Estimates for ideal, clean interfaces

{"compound": "Fm-3m Mg2Sn(111) on Fm-3m PbS(110)", "method": "ML-predicted r2SCAN+rVV10", "interface separation energy [J/m^2]": 0.79}
{"compound": "GaSb(110) grown on ZnIn₂Te₄(100)", "method": "ML-predicted r2SCAN+rVV10", "interface separation energy [J/m^2]": 0.46}
{"compound": "CsAuCl₃(112) grown on GaSb(110)", "method": "ML-predicted r2SCAN+rVV10", "interface separation energy [J/m^2]": 0.75}
{"compound": "CaPtF₆(011̄2) grown on ZnGa₂O₄(111)", "method": "ML-predicted r2SCAN+rVV10", "interface separation energy [J/m^2]": 0.93}
{"compound": "Sc₅Ge₃(101̄1) grown on BaTe₃(100)", "method": "ML-predicted r2SCAN+rVV10", "remark": "this method failed a lab check: work of separation", "interface separation energy [J/m^2]": 2.04}
{"compound": "NbRu(101) grown on NbAs₂(101̄)", "method": "ML-predicted r2SCAN+rVV10", "interface separation energy [J/m^2]": 2.69}
{"compound": "Ni₃Si(110) grown on Au(110)", "method": "ML-predicted r2SCAN+rVV10", "interface separation energy [J/m^2]": 3.45}
{"compound": "P63/mmc Ti3Al(0001) on R-3m SrCN2(01-12)", "method": "ML-predicted r2SCAN+rVV10", "remark": "this method failed a lab check: work of separation", "interface separation energy [J/m^2]": 1.3}
{"compound": "ThIr₅(101̄0) grown on Pr(0001)", "method": "ML-predicted r2SCAN+rVV10", "interface separation energy [J/m^2]": 4.1}
{"compound": "NiB(111) grown on Pd(100)", "method": "ML-predicted r2SCAN+rVV10", "interface separation energy [J/m^2]": 4}
{"compound": "Cu₃Al(001) grown on KZnF₃(100)", "method": "ML-predicted r2SCAN+rVV10", "remark": "this method failed a lab check: work of separation", "interface separation energy [J/m^2]": 1}
{"compound": "Pm-3m ThTe(111) on Pm-3m ZrRu(111)", "method": "ML-predicted r2SCAN+rVV10", "interface separation energy [J/m^2]": 3.82}